Predictions of a model fitted to DFT for materials that may not exist (not calculations):

Calculations on a Sc substitutional on Al in ordered CuAlSe0.5S1.5 (C2) (in the growth environment that most promotes this defect) with ML-r2SCAN with HSE06 band edges (remark: further charges may be stable) yield a formation energy with Fermi level in mid gap of 0.73 eV. Calculations on La on Hg's site in MgHgZn2S4 (I-42m) (in the growth that favours it most) with ML-r2SCAN with HSE06 band edges (remark: further charges may be stable) yield a formation energy with Fermi level in mid gap of 1.39 eV. Calculations on H in an interstitial position in Na4AgCl5 (Immm) with an ML model of the study of a defect (r2SCAN+rVV10, against HSE06's band edges) (remark: further charges may be stable) yield a defect's formation energy in mid-gap, under the growth that favours it of 2.45 eV. With ML-r2SCAN with HSE06 band edges, we obtain for a Cl substitutional on S in ZrP2S6 (P42/m) (in the growth environment that most promotes this defect) (remark: further charges may be stable) a formation energy with Fermi level in mid gap of 0.92 eV. Calculations on a S-on-Se antisite in CuInSeS (Cc) (in the growth environment that most promotes this defect) with ML-r2SCAN with HSE06 band edges (remark: further charges may be stable) yield a formation energy with Fermi level in mid gap of -0.02 eV. Calculations on Ru on Si's site in Ag2MgSiTe4 (I-42m) with an ML model of the study of a defect (r2SCAN+rVV10, against HSE06's band edges) (remark: further charges may be stable) yield a defect's formation energy in mid-gap, under the growth that favours it of 2.28 eV. Calculations on the Se self-interstitial in Tm4SeO5 (C2/m) (in the growth environment that most promotes this defect) with ML-r2SCAN with HSE06 band edges (remark: further charges may be stable) yield a formation energy with Fermi level in mid gap of 4.00 eV. With ML-r2SCAN with HSE06 band edges, we obtain for N in an interstitial position in ordered Ga0.5Al0.5P (P-4m2) (in the growth environment that most promotes this defect) (remark: further charges may be stable) a formation energy with Fermi level in mid gap of 3.35 eV.